Machine-learning estimates, not calculations

hexagonal Mn<sub>5</sub>Ge<sub>3</sub>(10-10) deposited on hexagonal SrAg<sub>5</sub>(0001)
functional: surrogate r2SCAN+rVV10
work per unit area to separate the interface into two free surfaces: 1.9 J m⁻²

chalcopyrite MgGeAs<sub>2</sub>(100) deposited on orthorhombic PdSe<sub>2</sub>(001)
functional: surrogate r2SCAN+rVV10
work per unit area to separate the interface into two free surfaces: 0.45 J m⁻²